Estimates, from a fitted model

# ML-estimated atomic volume [Å³/atom]; ML-estimated melting temperature T_m [kelvins]
AgCrAlF | 14.00 1200
CuNiSe₂O₈ | 12.30 980
LaIr₂Si₁.₃Ge₀.₇ | 17.67 2100
CuCdSi (space group P63/mmc) | 16.27 870
YCuH3Se4O16 | 12.87 790
SrZrF6 (space group Fm-3m) | 19.73 1300
CuYbSb | 22.0 1400
AgSNCl4O5 (space group Pbca) | 18.93 310
RbRuSb | 31.6 1100
BaGd2Cd2Ag2O7 | 15.78 1700
LaCo₅.₆Ir₂.₄P₅ | 13.22 1700
Li₂MnS₂ | 17.30 1400
Eu2SiSe2Te2 | 30.1 1300
Sr₂B₅SiH₅O₁₄ | 9.61 1000
KBH₈C₄N₈F₄ | 11.08 440
Tl₂Be₂SrNaHO₆ | 13.23 1200